Surrogate-model predictions

Fe(110)–C54-type TiSi2(001) interface; ML-r2SCAN+rVV10 (remark: this method has passed no lab check, and failed one on pairs that react); ideal work of separation (W_sep): 4.63 J m⁻²
P63mc InN(10-10) on I4/mmm Th2N2Te(101); ML-r2SCAN+rVV10; separation work: 1.26 J m⁻²
PdAs2(110)/Cr2AlC(10-10) interface; ML-r2SCAN+rVV10; separation work: 1.68 J m⁻²
P42/mnm RuO2(101) on R-3m RbTbS2(10-14); ML-r2SCAN+rVV10 (remark: this method failed a lab check: work of separation); separation work: 0.95 J m⁻²